| formula | symmetry | functional | reflectance at a wavelength of 650 nm [%] |
|---|---|---|---|
| Ru$_{2}$Ir | I4/mmm | ML-DFT-r2SCAN | 72.6 |
| NiSn$_{4}$Ir$_{7}$Ru$_{2}$Rh$_{3}$ | P-3m1 | ML-DFT-r2SCAN | 63.1 |
| Sr3Ni4Zn4 | I-43m | ML-DFT-r2SCAN | 59.6 |
| Nb$_{4}$MoIn$_{5}$ | P4/mmm | ML-DFT-r2SCAN | 52.5 |